Values estimated by a neural network for real and hypothetical materials.

formula & symmetry & case & functional & E_vac − E_F [eV] \\
\hline
ZnAu3Mg4(110) slab & P4/mmm & - & ML-LDA & 4.28 \\
Ta3Zr6Li2C6O6(001) slab & C2/m & - & ML-r2SCAN & 2.07 \\
Ni7B3 & P63mc & (10-10) surface & ML-RPBE & 4.68 \\
CdHfB(01-18) slab & R-3m & - & ML-r2SCAN & 3.91 \\
SnSi & P21/m & (212) surface & ML-r2SCAN & 4.51 \\
Fe2Cr5V2(10-1) slab & P-1 & - & ML-r2SCAN & 3.92 \\
Sn7Zr2Nd3(010) slab & Cmmm & - & ML-r2SCAN & 3.65 \\
Ru2ScSb(111) slab & I4/mmm & - & ML-r2SCAN & 3.50 \\
Ba7La4As15 & R-3 & (0001) surface & ML-r2SCAN & 2.60 \\
NbMnB & P-62m & (10-10) surface & ML-r2SCAN & 4.00 \\
Al2Ga2Yb(114) slab & I4/mmm & - & ML-LDA & 4.21 \\
AlIn2Zr(102) slab & P4/mmm & - & ML-PBEsol & 4.19 \\